Crystal  Symmetry  Method  Hole eff. mass [m_0]
CsCN5O2  C2/c  ML-r2SCAN  21.5
NaBaCuF6  P3m1  ML-r2SCAN  21.2
Mg14CaMnO16  Pmmm  ML-r2SCAN+U  8.1
Tl2ZrI2Cl4  P4/mmm  ML-r2SCAN+rVV10  0.98
Dy3CuGeSe7  P6_3  ML-r2SCAN  0.93
Sc2(HPO3)3  Pnma  ML-r2SCAN  7.1
YNbSi2O8  I-4m2  ML-r2SCAN  2.74
ScSiO2N  Pna21  ML-r2SCAN  2.97